README: all listed values are machine-learned estimates of what the stated method would give and should not be cited as calculations or measurements. Some random noise has been added.

The ML-estimated HSE06 value of the pair binding energy (energy of the isolated neutral defects minus that of the neutral pair) for Mg on the Si sublattice immediately neighbouring Bi at a site normally held by Si in SiGe, ordered as zinc blende (the real alloy is random) is 1.09 eV.
If you need the dopant segregation energy for an interstitial Ta atom where PdCoO2 (delafossite) meets Si(111) (remark: an idealized interface), ML-estimated r2SCAN gives -2.2 eV.
Property: segregation energy (dopant energy at the best interface site minus that inside the semiconductor); system: Li on Si(111) with substitutional Ge on the Si site at the interface (remark: an idealized interface); ML-estimated r2SCAN value: about -0.17 eV.
ML-estimated r2SCAN bulk-to-interface transfer energy (dopant energy at the best interface site minus that in the semiconductor) for the C_i defect placed at the Ni3Ge-on-Si(110) interface (remark: an idealized interface): -2.21 eV.
With ML-estimated r2SCAN, the interfacial segregation energy for the Au interstitial in the interfacial region of Pd3Pb/SiGe(001) (remark: an idealized interface) is -2.5 eV.
With exchange and correlation described by ML-estimated r2SCAN, the interface segregation energy (lowest-energy interface site minus semiconductor bulk site) for one As atom in place of a host Si atom at the plane of contact between NbB and Si(111) (remark: an idealized interface) is -0.5 eV.
ML-estimated r2SCAN puts the segregation energy (negative when the best interface site is more stable than a site inside the semiconductor) for one Te atom in place of a host Si atom at the boundary between Si(111) and a film of ErS (remark: an idealized interface) at about -2.3 eV.
The binding energy that ML-estimated HSE06 assigns to Li at an interstitial site paired with an extra Cr atom between lattice sites at nearest-neighbour distance in rhombohedral LaAlO3 (remark: all defects neutral) is 1.04 eV.
For the nearest-neighbour configuration of the B_i defect and substitutional Mg on the In site in In0.5Ga0.5As, with In and Ga in alternate (001) planes (the real alloy is mostly random) (remark: all defects neutral), the pair binding energy expected from ML-estimated HSE06 is 0.86 eV.
When the B interstitial next to a single vanadium atom replacing Ge in SiGe, ordered as zinc blende (the real alloy is random) is treated with ML-estimated HSE06, the complex binding energy (sum of the two neutral formation energies minus that of the neutral pair) is about 2.0 eV.
